Surrogate-model predictions

hexagonal Zr5Al3C(0001)/CrSi2-type TaGe2(0001) junction by surrogate r²SCAN+rVV10 -> work of interfacial separation 3.49 J/m^2
cubic RbF(100)/monoclinic ZrSe3(001) junction by surrogate r²SCAN+rVV10 -> work of interfacial separation 0.22 J/m^2
α-Al(100)/CsCl-type TiTc(100) junction by surrogate r²SCAN+rVV10 -> work of interfacial separation 4.91 J/m^2
4H-CdBr2(0001) [4H polytype]/emplectite BiCuS2(100) junction by surrogate r²SCAN+rVV10 -> work of interfacial separation 0.27 J/m^2
trigonal Sb2Te(0001)/monoclinic CuAl(001) junction by surrogate r²SCAN+rVV10 -> work of interfacial separation 1.15 J/m^2
double perovskite Ca3WO6(10-1)/cubic AgBr(110) junction by surrogate r²SCAN+rVV10 -> work of interfacial separation 0.95 J/m^2
P63/mmc TlInS2(0001) on F-43m ZnS(111)A by surrogate r²SCAN+rVV10 -> work of interfacial separation 0.29 J/m^2
hexagonal LaCu2(0001)/rhombohedral PdCoO2(0001) junction by surrogate r²SCAN+rVV10 -> work of interfacial separation 4.95 J/m^2
tetragonal MoB(001)/tetragonal ScVO4(110) junction by surrogate r²SCAN+rVV10 (remark: this method failed a lab check: work of separation) -> work of interfacial separation 1.3 J/m^2
I-4 Ni3P(110) on R-3m RbNdSe2(10-14) by surrogate r²SCAN+rVV10 (remark: this method failed a lab check: work of separation) -> work of interfacial separation 0.93 J/m^2
NaCl-type NdTe(100)/cubic SrSe(100) junction by surrogate r²SCAN+rVV10 (remark: this method failed a lab check: work of separation) -> work of interfacial separation 0.89 J/m^2
rutile-type RuO2(110)/hexagonal C(0001) junction by surrogate r²SCAN+rVV10 -> work of interfacial separation 0.41 J/m^2